# A fitted model's guesses for possibly hypothetical materials

| Crystal | Symmetry | Theory | Remark | Result |
|---|---|---|---|---|
| orthorhombic scandium gallium hafnium oxide (ScGaHfO5) | Pnnm | ML-DFT (r2SCAN) | - | clamped-ion dielectric permittivity ε(∞) 3.86 |
| InAs/a-Lu2O3 interface | - | ML-r2SCAN with hybrid band edges | a learned potential made the glass; this method failed a lab check | conduction band offset (CBO, the insulator relative to the semiconductor) 3.09 eV |